Estimates for ideal, clean interfaces

{"formula": "monoclinic zirconium triselenide (001) with a titanium dioxide (110) (P4_2/mnm) overlayer", "xc": "ML-estimated r2SCAN+rVV10", "ideal work of separation (W_sep) [J m-2]": 0.22}